Neural-network predictions:

ML-r²SCAN predicts that Li6MoN4 in P42/nmc (at 300 K) has a tunnelling percent of conductivity of 6.2.
ML-r²SCAN predicts that Ba2Ru2Ga2C in C2/m has an absorption of a small sphere in water (700 to 1350 nm) of 7.31 μm²/μm³.
ML-r²SCAN gives Ni2MoAl in Fm-3m an interband ε2 (5 eV) of 8.23.
ML-r2SCAN+rVV10 shifted to the HSE06 gap gives K2SrO2 in P-3m1 an efficiency of an ideal solar cell 0.5 μm thick by direct absorption of 0.3 %.
ML-r²SCAN predicts that KCdSb3(CSe)6 in P312 has a mean phonon frequency of 318 cm-1.
ML-r²SCAN predicts that CaNi2Al10 in Cmcm has an interband ε2 (3 eV) of 17.8.
ML-r²SCAN gives ZnAlCr4S8 in F-43m an elastic constant (C11) of 133 GPa.
ML-r²SCAN gives Ca4Pd2Zn3 in C2/m a reflectance (450 nm) of 51.5 %.
ML-r²SCAN predicts that LaRhMnSi2 in I-4m2 has an interband ε2 (1.25 eV) of 25.6.
ML-r²SCAN predicts that Ba2Ni2Si in Immm has an elastic constant (C44) of 6.4 GPa.
ML-r²SCAN gives Pt2PdP2O7 in C2/c a widest phonon gap of 176 cm-1.
ML-r²SCAN gives Y6Pd5Au in Cmmm a width of hyperbolic range of 0.000 eV.
ML-r2SCAN+rVV10 shifted to the HSE06 gap gives InCu4B3TeSe7 in F222 an onset of direct absorption at 10 per μm of 2.58 eV.
ML-r²SCAN gives Pd4Cu3Ge2 in C2/m a reflectance (450 nm) of 48.1 %.
ML-r²SCAN predicts that Mg2TiSi5B2 in P4/mbm has a highest plasma frequency of 4.86 eV.
ML-r2SCAN+U gives Sr2Mn2HfO8 in C2/m (at 300 K) a lattice thermal conductivity of 8.2 W/(m K).